Estimates for ideal, clean interfaces

| crystal | method | remark | work of separation per unit area [J/m^2] |
|---|---|---|---|
| Im-3m W(111) on R-3m RbTmO2(0001) | ML-r²SCAN+rVV10 | this method failed a lab check: work of separation | 0.42 |
| tetragonal Ta$_{3}$B$_{2}$(100)/orthorhombic YGe(010) stack | ML-r²SCAN+rVV10 | - | 3.16 |
| orthorhombic CaPtO$_{3}$(010)/cubic ZrO$_{2}$(111) stack | ML-r²SCAN+rVV10 | - | 1.35 |
| tetragonal Hf$_{2}$Si(211)/tetragonal Cr$_{5}$B$_{3}$(101) stack | ML-r²SCAN+rVV10 | - | 5.05 |
| cubic ScAl$_{3}$(111)/orthorhombic SrZnO$_{2}$(100) stack | ML-r²SCAN+rVV10 | this method failed a lab check: work of separation | 1.41 |
| Cmcm LaRh(111) on R-3m Al4C3(0001) | ML-r²SCAN+rVV10 | this method failed a lab check: work of separation | 1.43 |
| orthorhombic YGe$_{3}$(021)/cubic SrO(100) stack | ML-r²SCAN+rVV10 | this method failed a lab check: work of separation | 0.74 |
| rhombohedral As(0001)/orthorhombic AgCuS(001) stack | ML-r²SCAN+rVV10 | this method failed a lab check: work of separation | 0.74 |